Machine-learning estimates, not calculations

zinc-blende SiC, Ni interstitial beside C substituting for Si; ML-estimated HSE06; fixed-charge binding energy for C_Si(0) + Ni_i(0) → C_Si–Ni_i(0) 0.91 eV
HfZrO4 (space group Pc), Ti_Zr-Be_i pair, an ordered alloy; ML-estimated HSE06; binding energy, neutral complex from neutral partners 1.32 eV
monoclinic ZrO2, S_O-W_Zr pair; ML-predicted HSE06; fixed-charge binding energy (q = +4) -0.48 eV
orthorhombic Si2N2O, complex of hafnium replacing a silicon atom and an extra, interstitial iron atom; ML-estimated HSE06; energy gain upon Hf_Si(-1) + Fe_i(0) → Hf_Si–Fe_i(-1) 0.85 eV
β-Ga2O3, Ca_Ga-Sn_Ga complex; ML-estimated HSE06; binding energy, neutral complex from neutral partners 3.84 eV
zinc-blende GaP (space group F-43m), nearest-neighbour configuration of the Zn-on-Ga substitution and the Cu-on-Ga substitution; ML-estimated HSE06; binding energy (positive if they attract) (between neutral defects) 0.21 eV
C (space group Fd-3m), Co on C's site next to Pt on C's site; ML-estimated HSE06; defect-pair binding energy for Co_C(+1) + Pt_C(+1) → Co_C–Pt_C(+2) 2.15 eV
HfO2 (space group Pca21), Li in place of one Hf atom next to an extra, interstitial Co atom; ML-predicted HSE06; association energy for Li_Hf(-3) + Co_i(0) → Li_Hf–Co_i(-3) 0.97 eV
wurtzite GaN, Na_i interstitial beside substitutional Hf on the Ga sublattice; estimated HSE06; binding energy for E_F pinned at the conduction band's bottom -0.38 eV
diamond cubic Si (space group Fd-3m), Al-on-Si substitution and substitutional Sc on the Si site on neighbouring sites; ML-predicted HSE06; energy lowering upon pairing, Al_Si(-1) + Sc_Si(0) → Al_Si–Sc_Si(-1) 0.45 eV
α-quartz SiO2 (space group P3221), one C atom in place of a host O atom adjacent to Ba substituting for Si; estimated HSE06; defect-pair binding energy for Ba_Si(0) + C_O(+1) → Ba_Si–C_O(+1) 7.17 eV
2H-WSe2, nearest-neighbor pair of a Mg_W substitution and In substituting for W; ML-predicted HSE06; stabilization energy of the pair in In_W(-1) + Mg_W(0) → In_W–Mg_W(-1) 0.64 eV
2H-AlN, C on N's site next to Se on N's site; ML-HSE06; binding energy (positive if they attract) (C_N(0) + Se_N(+1) → C_N–Se_N(+1)) 0.37 eV
α-Al2O3, nearest-neighbor pair of a F atom at an interstitial site and substitutional Zn on the Al sublattice; ML-predicted HSE06; binding energy for Zn_Al(-1) + F_i(-1) → Zn_Al–F_i(-2) -0.23 eV
bixbyite In2O3, Lu on the In sublattice immediately neighbouring one Mo atom in place of a host In atom; surrogate HSE06; energy gain upon Lu_In(0) + Mo_In(+3) → Lu_In–Mo_In(+3) 0.09 eV
germanium, one H atom in an interstitial position and Be on the Ge sublattice side by side; ML-HSE06; binding energy (positive if they attract) (Fermi level at the valence band's top) 1.12 eV